# Learned estimates of DFT results

Compound & Symmetry & Functional & Predicted smallest valence-to-conduction band separation at the same k-point [eV] \\
\hline
Sr$_{3}$AlAs$_{3}$ & #176 & ML-r2SCAN & 1.41 \\